{"formula": "SrZnSi", "sg": "P63/mmc", "xc": "ML-r2SCAN", "intrinsic resistivity at 300 K [uOhm cm]": 69}
{"formula": "SrMgPd", "sg": "Pnma", "xc": "ML-r2SCAN", "intrinsic resistivity at 300 K [uOhm cm]": 14.0}
{"formula": "Sn7Se2", "sg": "C2/m", "xc": "ML-PBEsol", "intrinsic resistivity at 300 K [uOhm cm]": 49}
{"formula": "Hf5S4", "sg": "I4/m", "xc": "ML-r2SCAN", "intrinsic resistivity at 300 K [uOhm cm]": 80}
{"formula": "Zn5Ru", "sg": "Amm2", "xc": "ML-PBEsol", "intrinsic resistivity at 300 K [uOhm cm]": 23.7}
{"formula": "PtSn2", "sg": "Pnnm", "xc": "ML-r2SCAN", "intrinsic resistivity at 300 K [uOhm cm]": 18.4}
{"formula": "Sc3S4", "sg": "Cmmm", "xc": "ML-r2SCAN", "intrinsic resistivity at 300 K [uOhm cm]": 22.6}
{"formula": "NiIn6Bi2", "sg": "P-62m", "xc": "ML-PBEsol with spin–orbit coupling", "intrinsic resistivity at 300 K [uOhm cm]": 40.8}
{"formula": "Y2BC2", "sg": "I4/mmm", "xc": "ML-r2SCAN", "intrinsic resistivity at 300 K [uOhm cm]": 27.8}
{"formula": "Ti4GaSi7", "sg": "I2_12_12_1", "xc": "ML-r2SCAN", "intrinsic resistivity at 300 K [uOhm cm]": 22.6}
{"formula": "Hf5Sc6", "sg": "Pmm2", "xc": "ML-r2SCAN", "intrinsic resistivity at 300 K [uOhm cm]": 91}
{"formula": "Y2RuAg2", "sg": "I4/mmm", "xc": "ML-r2SCAN", "intrinsic resistivity at 300 K [uOhm cm]": 12.6}
{"formula": "Mg17Si12", "sg": "I-43m", "xc": "ML-PBEsol", "intrinsic resistivity at 300 K [uOhm cm]": 75}
{"formula": "ScMgB4", "sg": "P6/mmm", "xc": "ML-PBEsol", "intrinsic resistivity at 300 K [uOhm cm]": 8.8}
{"formula": "Y3Ti3C11N16", "sg": "Im-3", "xc": "ML-PBEsol with spin–orbit coupling", "intrinsic resistivity at 300 K [uOhm cm]": 125}
{"formula": "Mg2Zr10Ni11Ge14", "sg": "P-1", "xc": "ML-r2SCAN", "intrinsic resistivity at 300 K [uOhm cm]": 82}
{"formula": "Co2Rh", "sg": "P-3m1", "xc": "ML-r2SCAN", "intrinsic resistivity at 300 K [uOhm cm]": 5.4}
{"formula": "Sc2C", "sg": "P-3m1", "xc": "ML-PBEsol", "intrinsic resistivity at 300 K [uOhm cm]": 30.0}
{"formula": "Sc8HfO6", "sg": "R-3", "xc": "ML-r2SCAN", "intrinsic resistivity at 300 K [uOhm cm]": 79}
{"formula": "Rh3PdGa4", "sg": "I4mm", "xc": "ML-PBEsol with spin–orbit coupling", "intrinsic resistivity at 300 K [uOhm cm]": 17.8}
{"formula": "C15 HfMo2", "xc": "ML-r2SCAN", "intrinsic resistivity at 300 K [uOhm cm]": 11.9}
{"formula": "ScGaFe2P4", "sg": "R-3m", "xc": "ML-PBEsol", "intrinsic resistivity at 300 K [uOhm cm]": 50}
{"formula": "PtSi", "sg": "Pnma", "xc": "ML-r2SCAN", "intrinsic resistivity at 300 K [uOhm cm]": 21.4}
{"formula": "Mg2CuNiAg2", "sg": "Im-3m", "xc": "ML-r2SCAN", "intrinsic resistivity at 300 K [uOhm cm]": 4.64}